Surrogate-model predictions (not simulated directly)

| Formula | Symmetry | Theory | Remark | Result |
|---|---|---|---|---|
| orthorhombic La3Rh2Zn2Y4 | Immm | ML-r²SCAN | - | ħω_p 2.40 eV |
| SrSn0.75Ti0.25O3/PbTiO3 interface (substrate: SrTiO3(001)) | - | an ML model of a dielectric-dependent hybrid with spin–orbit coupling | this method failed a lab check | ΔE_c (PbTiO3 relative to SrSn0.75Ti0.25O3) -1.45 eV |